These calculated values have been blurred a little, so none is exact

According to approximate HSE06, F on the C site paired with Ge at a Si site in 4H-SiC has an energy of the +1/0 transition below the conduction band bottom of 0.5 eV.